Estimates for ideal, clean interfaces

| crystal | functional | remark | result |
|---|---|---|---|
| Fm-3m LaSb(100) on R-3m YOF(0001) | surrogate r2SCAN+rVV10 | this method failed a lab check: work of separation | work of interfacial separation 0.43 J m-2 |
| orthorhombic antiperovskite Sr3SiO(001) with a B2 TiRe(110) overlayer | surrogate r2SCAN+rVV10 | this method failed a lab check: work of separation | work of interfacial separation 1.59 J m-2 |
| Pmmn Ag3Sn(001) on Cmcm NbB(001) | surrogate r2SCAN+rVV10 | - | work of interfacial separation 2.52 J m-2 |
| cubic K2PtCl6(100) with a tetragonal Fe2B(001) overlayer | surrogate r2SCAN+rVV10 | this method failed a lab check: work of separation | work of interfacial separation 0.44 J m-2 |
| interface between Pd(111) and Al2SiO5(001) (andalusite type) | surrogate r2SCAN+rVV10 | this method failed a lab check: a work of adhesion's change between two substrates | work of separation (WoS) 1.02 J m-2 |
| orthorhombic LaOS(110) with an orthorhombic ScAlN2(100) [wurtzite (11-20)] overlayer | surrogate r2SCAN+rVV10 | - | work of interfacial separation 1.11 J m-2 |
| Fm-3m Ni(111) on P63/mmc GaS(0001) | surrogate r2SCAN+rVV10 | this method failed a lab check: work of separation | work of interfacial separation 0.99 J m-2 |
| Fm-3m YP(100) on Immm RbO(001) | surrogate r2SCAN+rVV10 | this method failed a lab check: work of separation | work of interfacial separation 0.25 J m-2 |
| cubic ZrIr3(100) with a tetragonal Zr5Te4(110) overlayer | surrogate r2SCAN+rVV10 | - | work of interfacial separation 2.76 J m-2 |
| hexagonal SrAgP(10-12) with an orthorhombic Cu3Sn(001) overlayer | surrogate r2SCAN+rVV10 | this method failed a lab check: work of separation | work of interfacial separation 1.42 J m-2 |
| hexagonal MnAs(10-10) with an orthorhombic Co2Si(101) overlayer | surrogate r2SCAN+rVV10 | - | work of interfacial separation 2.89 J m-2 |
| monoclinic Ga2O3(100) with a hexagonal InGaO3(11-20) overlayer | surrogate r2SCAN+rVV10 | - | work of interfacial separation 1.11 J m-2 |
| rhombohedral Pt3Te4(0001) with a hexagonal Cd(0001) overlayer | surrogate r2SCAN+rVV10 | - | work of interfacial separation 0.65 J m-2 |
| I41md TaAs(001) on C2/c Cu6Sn5(100) | surrogate r2SCAN+rVV10 | - | work of interfacial separation 3.16 J m-2 |
| P2/c LuTaO4(010) on Immm CsO(010) | surrogate r2SCAN+rVV10 | - | work of interfacial separation 0.54 J m-2 |
| L12 VRh3(110) with a cubic LuPd(110) overlayer | surrogate r2SCAN+rVV10 | - | work of interfacial separation 4.03 J m-2 |